Surrogate-model predictions

crystal	symmetry	case	functional	remark	result
monoclinic HfO2	P21/c	Mg_Hf-Re_Hf complex	surrogate HSE06	-	energy lowering upon pairing, Mg_Hf(-2) + Re_Hf(0) → Mg_Hf–Re_Hf(-2) 0.13 eV
SiGe, ordered as zinc blende (the real alloy is random)	-	F at a site normally held by Ge in the first coordination shell of the Sn_Ge substitutional defect	surrogate HSE06	shallow levels aren't counted	+3/+1 level, VBM-referenced 0.12 eV
rutile SnO2	-	complex of substitutional magnesium on the tin sublattice and a lithium atom at an interstitial site	ML-HSE06	-	energy gain upon Mg_Sn(0) + Li_i(+1) → Mg_Sn–Li_i(+1) 0.56 eV
2H-WS2	P63/mmc	F substituting for S beside substitutional Cl on the S sublattice	ML-HSE06	shallow levels aren't counted	E(+1/0) − E_VBM 0.7 eV
Sc2O3	Ia-3	vacancy-mediated Se diffusion, bixbyite, on O's site, paired with a vacancy of O, charge -2	ML-estimated r2SCAN	-	kinetic barrier to long-range diffusion 3.31 eV
cubic Y2O3	Ia-3	Be_Y-Mn_Y complex	estimated HSE06	-	association energy for Be_Y(-1) + Mn_Y(+1) → Be_Y–Mn_Y(0) 0.76 eV
α-quartz SiO2	P3221	nearest-neighbor pair of Ga at a Si site and Be on the Si site	surrogate HSE06	shallow levels aren't counted	energy of the 0/-1 transition above the valence band top 1.97 eV
4H-SiC	-	nearest-neighbor pair of interstitial Fe and a B_C substitution	ML-estimated HSE06	shallow levels aren't counted	transition level below conduction band (+1/0) 1.91 eV
wurtzite GaN	P63mc	Cu on Ga's site next to a vacancy of Ga	estimated HSE06	-	fixed-charge binding energy (q = -1) 0.78 eV
hafnon, HfSiO4	-	La-on-Hf substitution next to Na at a site normally held by Si	ML-predicted HSE06	-	binding energy (positive if they attract) (La_Hf(-1) + Na_Si(+1) → La_Hf–Na_Si(0)) 0.73 eV
zircon-type ZrSiO4	-	Na on Si's site next to interstitial Be	ML-HSE06	-	fixed-charge binding energy for Na_Si(-3) + Be_i(0) → Na_Si–Be_i(-3) 0.79 eV
rhombohedral perovskite LaAlO3	-	Re substituting for La directly beside Zn at a site normally held by Al	ML-HSE06	-	fixed-charge binding energy (q = -3) -0.02 eV
cubic InP	F-43m	Ge on In's site next to S on P's site	surrogate HSE06	-	binding energy of the complex formed via Ge_In(+1) + S_P(+1) → Ge_In–S_P(+2) -0.57 eV
GaSb	F-43m	interstitial zirconium diffusion, zinc-blende, charge 0	estimated HSE06	-	diffusion barrier 1.57 eV
monoclinic ZrO2	P21/c	Y_Zr substitutional defect directly beside one Ba atom in place of a host Zr atom	ML-predicted HSE06	-	binding energy of the pair in charge state -1 0.31 eV
β-gallium sesquioxide	-	Sn substitutional on Ga adjacent to vanadium in an interstitial position	surrogate HSE06	-	binding energy for neutral defects (energy released on pairing) 0.07 eV
diamond	-	nearest-neighbor pair of interstitial Co and a Sc atom occupying a C site	surrogate HSE06	-	energy released by the reaction Sc_C(-1) + Co_i(+1) → Sc_C–Co_i(0) 2.14 eV
ZnTe	F-43m	one Ag atom in place of a host Zn atom immediately neighbouring a single C interstitial	surrogate HSE06	shallow levels aren't counted	thermodynamic charge transition level (-2/-3) from the valence band 1.99 eV
cuprite Cu2O	-	C interstitial in the -2 charge state	ML-r2SCAN	-	migration enthalpy 0.93 eV
bixbyite In2O3	-	Cu on In moving with a neighbouring V_In [-4]	estimated HSE06	-	diffusion barrier 1.89 eV
beta-Si3N4	-	one H atom in an interstitial position as a nearest neighbour of S on the N sublattice	ML-HSE06	shallow levels aren't counted	transition level for 0/-2 relative to the VBM 5.2 eV
hexagonal La2O3	-	Al_La-Lu_La pair	ML-predicted HSE06	shallow levels aren't counted	E(0/-1) − E_VBM 4.96 eV
diamond-cubic Ge	Fd-3m	substitutional Bi on the Ge site as a nearest neighbour of an extra Mn atom between lattice sites	ML-predicted HSE06	shallow levels aren't counted	ε(+2/+1) − E_V 0.35 eV
2H-AlN	-	nearest-neighbour configuration of O on the N sublattice and one Zr atom in place of a host Al atom	ML-predicted HSE06	-	fixed-charge binding energy (q = 0) 1.37 eV
silicon	-	Ag_Si-Au_Si pair	surrogate HSE06	shallow levels aren't counted	+1/0 level, VBM-referenced 0.09 eV
Al2O3	R-3c	interstitial tantalum diffusion, corundum, charge +1	ML-estimated r2SCAN	-	migration barrier 2.81 eV
rutile (TiO2)	-	Fe on the Ti sublattice and P substituting for Ti side by side	ML-estimated HSE06	-	binding energy evaluated at the host's own trapped hole's level 0.16 eV
CaF2 (calcium fluoride)	Fm-3m, No. 225	pair made of vanadium in an interstitial position and N in an interstitial position	surrogate HSE06 hybrid DFT	shallow levels aren't counted	transition level below conduction band (+4/+3) 7.74 eV
Hf0.5Zr0.5O2 in hafnia's polar orthorhombic form, with Hf and Zr in alternate (001) planes	-	copper on the hafnium site next to phosphorus on the oxygen site	ML-HSE06	shallow levels aren't counted	ε(+2/0) measured down from the conduction band edge 2.74 eV
antiferrodistortive SrTiO3	-	complex of Li on the Ti sublattice and the Ge-on-Sr substitution at nearest-neighbour separation	ML-HSE06	-	energy gain upon Ge_Sr(0) + Li_Ti(-3) → Ge_Sr–Li_Ti(-3) 0.26 eV
B3 AlAs	-	V_As defect next to a single La atom replacing Al	ML-estimated HSE06	-	binding energy (positive if they attract) (La_Al(0) + v_As(0) → La_Al–v_As(0)) 1.35 eV
sinoite (Si2N2O)	-	complex of an extra H atom between lattice sites and Be substituting for Si at nearest-neighbour separation	estimated HSE06	-	defect-pair binding energy for Be_Si(-1) + H_i(+1) → Be_Si–H_i(0) 1.87 eV